Approximate values: calculated results with some random noise added.

[approximate HSE06+SOC] The conduction band discontinuity ΔE$_c$ (positive if higher in In$_{0.5}$Al$_{0.5}$As) for Ga$_{0.25}$In$_{0.75}$As/Al$_{0.5}$In$_{0.5}$As on a (001) InP substrate is about 0.55 eV.
Entry for the Ni–vacancy pair moving on the Ag sublattice in Ag: approximate DFT-r2SCAN dopant–vacancy binding energy (positive for a bound pair) = about 0.0 eV.
For the E$_{mig}$ for 3D diffusion of O$_\text{i}$ migration in Si (charge state 0) (remark: At the highest saddle the closed shell isn't the lowest electronic state), approximate DFT-r2SCAN yields 2.75 eV.
The table lists the approximate DFT-HSE06 highest saddle-point energy for solute jumps for Sc migration by the vacancy mechanism in MgO (Fm-3m, rock-salt, on Mg's site, paired with a vacancy of Mg, charge -1) as about 2.79 eV.
Q: What is the approximate r2SCAN+rVV10 with HSE06 band edges valence band discontinuity ΔE$_v$ (positive if higher in Cu$_3$TaS$_4$) for P-43m Cu3TaS4(110) on Fdd2 Sr3P4(010)? A: about -1.3 eV.
Here the upper-bound estimate of the (0 0 1) in-plane migration energy barrier for Sn migration by the interstitial mechanism in InGaZnO4 (P2/m, ordered crystalline, charge +2) (remark: r2SCAN's barrier changed by -0.48 eV from the smaller supercell to the larger, so it may not be converged in the cell's size; In r2SCAN a form with the displaced host atom further from the guest, or the host further rearranged, lies up to 0.3 eV below the lowest compact form) is given by approximate DFT-r2SCAN as 1.9 eV.
According to approximate DFT-HSE06, the energy of an interstitial in bulk Si relative to the main interface site for the GaP/Si(001) heterojunction with Na incorporated interstitially at the interface (1.69×10¹⁴ per cm²) equals about -0.06 eV.
In approximate DFT-r2SCAN, the work per unit area to separate the interface without relaxation associated with largely disordered TiZn on amorphous ZrO2 (remark: a learned potential made the glass) is about 3.45 J m-2.
In this work, the energy of segregation to the interface from within In$_{0.25}$Ga$_{0.75}$As for Se incorporated on the As sublattice at the In$_{0.25}$Ga$_{0.75}$As-on-GaAs(001) interface (0.78×10¹⁴ per cm²) at the approximate DFT-r2SCAN level is about 0.07 eV.
The transition level (0/−2) below E$_c$ that approximate DFT-HSE06 assigns to Be at the Al position paired with Si at the Al position (BeAl–SiAl) in AlN (remark: at or just beyond a band edge in HSE06) is about -0.16 eV.
Estimated acceptor ionization energy (0/−1) for interstitial H next to interstitial O in α-quartz SiO2 (P3221) (approximate DFT-HSE06): 2.97 eV.
The approximate DFT-r2SCAN functional places the upper bound on the 3D migration barrier for Br$_\text{i}$ migration in α-quartz SiO$_2$ (charge state -1) (remark: The lowest form's or the saddle's largest moves, in the smaller cell and then in HSE06, add up to over 0.8 Å, so HSE06's value is less sure) at about 0.97 eV.
The entry for Ca at the Zr position paired with Ti at the Zr position (CaZr–TiZr) in baddeleyite (ZrO$_2$) (remark: the host may rearrange around Ca_Zr–Ti_Zr(0)) records the approximate DFT-HSE06 metastable acceptor level (0/−1) below E$_c$ as about 4.01 eV.
Modelling 1L-antimonene/1L-HfS$_2$ (remark: unreliable, as it has next to no gap) with approximate r2SCAN+rVV10 with HSE06 band edges, one finds that the conduction band discontinuity ΔE$_c$ (positive if higher in antimonene) is about 0.95 eV.
The complex binding energy (positive if bound) for neutral defects that approximate DFT-HSE06 assigns to Al at the Si position paired with F at the O position (AlSi–FO) in Si$_2$N$_2$O (No. 36) (remark: the host may rearrange around F_O(0)) is about 5.03 eV.
Note that the approximate DFT-r2SCAN dopant segregation energy (interface minus Ge bulk) for Zn_Ge or Zn_Si at the Ge/Si$_{0.25}$Ge$_{0.75}$(001) heterointerface (0.79×10¹⁴ per cm²) (remark: the alloy is an ordered stand-in) is about -0.02 eV.
Here the upper bound on the 3D migration barrier for Ru$_\text{i}$ migration in hexagonal La$_2$O$_3$ (charge state +1, unpaired electrons: 1) is given by approximate DFT-r2SCAN as about 2.39 eV.
